None of the values below was calculated or measured; each is a machine-learned estimate of what the named method would yield. Some random noise has been added.

The table lists the surrogate r2SCAN interfacial dopant segregation energy for an interstitial Hf atom at the junction of amorphous Hf0.7Al0.3O1.59N0.18 and SiGe(001) (remark: an idealized interface; a learned potential made the glass) as -4.9 eV.
Estimated best-site segregation energy (interface minus semiconductor interior) for the C interstitial placed at the FeCo2Si-on-Si(110) interface (remark: an idealized interface) (surrogate r2SCAN): -2.0 eV.
For the Cr interstitial at the interface of NbGe2 on Ge(110) (remark: an idealized interface), the surrogate r2SCAN segregation energy per atom (most stable interface position minus a position inside the semiconductor) is -2.6 eV.
We report the surrogate r2SCAN interfacial segregation energy (energy at the preferred interface site, taking the semiconductor interior as zero) for a single C interstitial at the plane of contact between Co and Si(001) (remark: an idealized interface) as -1.2 eV.
If you need the segregation energy for W at an interstitial site at the Si(001) face beneath a layer of NbNi3 (remark: an idealized interface), surrogate r2SCAN gives about -2.66 eV.
The surrogate r2SCAN number for the minimum segregation energy (interface minus semiconductor interior, at the most favourable site) of the Bi_Si substitutional defect at the junction of Hf5Si3 (Mn5Si3 type) and Si(111) (remark: an idealized interface) is -0.5 eV.
For a system consisting of C on a host lattice site sitting between the HfW2 film and the Si(110) surface (remark: an idealized interface), the surrogate r2SCAN dopant segregation energy (best interface site relative to the semiconductor interior, negative if the interface is preferred) is -1.50 eV.
We report the surrogate r2SCAN interfacial dopant segregation energy for substitutional Te at the interface that Si(001) forms with RhGe (remark: an idealized interface) as about -1.73 eV.
As for the Co_i defect at the interface of NbIr (relaxed from COD 2310164) on Si(001) (remark: an idealized interface), the dopant segregation energy (positive if the dopant prefers the semiconductor interior to every interface site) with surrogate r2SCAN comes out at -1.9 eV.
When In on the Si sublattice at an interface site in the TaB2/Si(001) stack (remark: an idealized interface) is treated with surrogate r2SCAN, the best-site segregation energy is -0.3 eV.
Our surrogate r2SCAN estimate of the dopant segregation energy for interstitial Sc at the interface of Si(001) with an overlayer of TaS2 (remark: an idealized interface) is -5.1 eV.
